Estimated by a model fitted to DFT

HfSe2(0001) (P-3m1) deposited on ScPO4(100) (I41/amd) was studied in ML-predicted r²SCAN+rVV10, where its work of separation W_sep equals 0.23 J m⁻².